orthorhombic BiIn2Se4F in No. 62; ML-r2SCAN+rVV10; electron band mass: 0.45 m_e
cubic Mn2V3In10Ag5F30 in No. 225; ML-r2SCAN+U; electron band mass: 0.54 m_e
trigonal RbLuMo2O8 in No. 164; ML-r²SCAN; electron band mass: 1.74 m_e
orthorhombic Mg3SiPN5 in No. 19; ML-r2SCAN+rVV10; electron band mass: 0.42 m_e
Sr2ZnO2ICl in I4mm; ML-r2SCAN+rVV10; electron band mass: 0.37 m_e
Li2CaSnI6 in R3; ML-r2SCAN+rVV10; electron band mass: 1.04 m_e
monoclinic RbZn6Ge2As3P4 in No. 5; ML-r²SCAN; electron band mass: 0.178 m_e
orthorhombic RbKOsCl6 in No. 66; ML-r2SCAN+rVV10; electron band mass: 15.8 m_e
rhombohedral CsNa2LaBr6 in No. 146; ML-r2SCAN+rVV10; electron band mass: 46 m_e
monoclinic Sr6Bi2Se3 in No. 12; ML-r²SCAN; electron band mass: 0.29 m_e
cubic LiNbRuGe in No. 216; ML-r²SCAN; electron band mass: 0.33 m_e
orthorhombic Sr3Mn2O5 in No. 71; ML-r²SCAN; electron band mass: 0.52 m_e